Estimated by a model fitted to DFT

SrNb4O6(001) (P4/mmm)/BaGeO3(001) (P212121); estimated r²SCAN+rVV10 (remark: this method failed a lab check: work of separation); work of separation 0.99 J/m²
Fm-3m Au(111) on R-3 CaPdF6(01-12); estimated r²SCAN+rVV10 (remark: this method failed a lab check: work of separation); work of separation 0.64 J/m²
V5Si3(100) (I4/mcm)/RbBr(100) (Fm-3m); estimated r²SCAN+rVV10 (remark: this method failed a lab check: work of separation); work of separation 0.79 J/m²
MoO2(100) (P21/c)/ThTe(111) (Pm-3m); estimated r²SCAN+rVV10; work of separation 2.83 J/m²
TaB2(10-12) (P6/mmm)/Rh(110) (Fm-3m); estimated r²SCAN+rVV10; work of separation 5.01 J/m²
Mg(0001) on MoN(10−11) (δ-MoN type); estimated r²SCAN+rVV10 (remark: this method has passed no lab check, and failed one on pairs that react); work of separation 2.39 J/m²
Pt2B(10-10) (P63/mmc)/AlN(10-10) (P63mc); estimated r²SCAN+rVV10 (remark: this method failed a lab check: work of separation); work of separation 2.87 J/m²
Au(111) (Fm-3m)/ScAs(100) (Fm-3m); estimated r²SCAN+rVV10; work of separation 1.54 J/m²